Estimates, from a fitted model

# ML-estimated formation enthalpy [eV per atom]; ML-estimated atomic volume [Å³]
Th5Ge3, -0.77 27
UPbO4 (I41/a), -2.65 15.3
PuTe2Mo3O12, -2.00 15.5
Th0.1Sc0.9, -0.12 26
SnTh, -0.70 30
UB, -0.43 14.1
U2Cu, 0.01 19.0
Pu2Al7Co, -0.44 18.0
Cr2U3Sr3BaO16, -3.25 14.0
Mo3O17ReU3, -2.59 15.3
plutonium disulfide (PuS2) (P4/nmm), -1.85 21
UAg2O4, -1.97 14.5
In2ThO5, -2.69 13.7
Y2.93Th0.07Fe5O12, -2.60 11.9
U0.48Ti2.52O6, -3.35 11.2
ZnUO4, -2.77 12.9
U4Al23Ni6 (C2/m), -0.44 16.6
PuSeO5, -1.99 15.1